Approximate values from a learned model for materials that may not exist (not first-principles results)

a-As13Se55Si4Te28
functional: ML-r2SCAN+D3
remark: a learned potential made the glass
predicted Eg excluding tail states: 1.28 eV

a-Al0.48La0.2Ta0.16Si0.16O1.74
functional: ML-HSE
remark: a learned potential made the glass
predicted bandgap with tail states: 5.36 eV

a-SiSrOxNy (Si:Sr = 61:39, O:N = 72:28)
functional: ML-r²SCAN
remark: a learned potential made the glass
predicted bandgap with tail states: 3.28 eV

a-Si0.39Y0.38Sr0.23O1.58
functional: ML-r²SCAN
remark: a learned potential made the glass
predicted bandgap with tail states: 4.38 eV

a-Al0.49Si0.43Y0.08O1.715
functional: ML-HSE
remark: a learned potential made the glass
predicted bandgap with tail states: 5.65 eV

a-As20Ge18S49Sb13
functional: ML-HSE
remark: a learned potential made the glass
predicted Eg excluding tail states: 2.23 eV

a-Si0.6Al0.24Ta0.16O1.96
functional: ML-r²SCAN
remark: a learned potential made the glass
predicted bandgap with tail states: 3.84 eV

amorphous La40Y35Si25 oxide
functional: ML-r²SCAN
remark: a learned potential made the glass
predicted bandgap with tail states: 4.28 eV

a-SiYOxNy (Si:Y = 85:15, O:N = 83:17)
functional: ML-HSE
remark: a learned potential made the glass
predicted bandgap with tail states: 4.86 eV

a-SiScLaTiOxNy (Si:Sc:La:Ti = 35:34:18:13, O:N = 69:31)
functional: ML-HSE
remark: a learned potential made the glass
predicted bandgap with tail states: 3.58 eV

a-As17Ge22S61
functional: ML-HSE
remark: a learned potential made the glass
predicted Eg excluding tail states: 2.89 eV

a-Si0.58Ta0.33Mg0.09O2.075
functional: ML-HSE
remark: a learned potential made the glass
predicted bandgap with tail states: 4.99 eV

a-Ge4Sb5Si7Te84
functional: ML-HSE
remark: a learned potential made the glass
predicted Eg excluding tail states: 1.24 eV

amorphous S oxynitride with 20% N
functional: ML-r²SCAN
remark: a learned potential made the glass
predicted bandgap with tail states: 3.13 eV

a-Ge8Sb21Si8Te63
functional: ML-HSE
remark: a learned potential made the glass
predicted Eg excluding tail states: 1.35 eV

amorphous Al50Ge45La5 oxide
functional: ML-r²SCAN
remark: a learned potential made the glass
predicted bandgap with tail states: 3.72 eV

a-Al9As42S24Se25
functional: ML-r2SCAN+D3
remark: a learned potential made the glass
predicted Eg excluding tail states: 1.69 eV

amorphous Al61Sr29Si10 oxide
functional: ML-r²SCAN
remark: a learned potential made the glass
predicted bandgap with tail states: 4.01 eV

a-As47Ga15Sb14Se24
functional: ML-r2SCAN+D3
remark: a learned potential made the glass
predicted Eg excluding tail states: 1.35 eV

amorphous As32Ge4Si5Te52Se7
functional: ML-HSE
remark: a learned potential made the glass
predicted Eg excluding tail states: 1.48 eV

a-Si0.54Ta0.38Sc0.08O2.15
functional: ML-r²SCAN
remark: a learned potential made the glass
predicted bandgap with tail states: 3.96 eV

a-Ge19Sb20Te61
functional: ML-HSE
remark: a learned potential made the glass
predicted Eg excluding tail states: 1.21 eV

a-Si0.51Ta0.34Y0.15O2.095
functional: ML-HSE
remark: a learned potential made the glass
predicted bandgap with tail states: 5.12 eV

a-TaOxNy (O:N = 77:23)
functional: ML-HSE
remark: a learned potential made the glass
predicted bandgap with tail states: 3.37 eV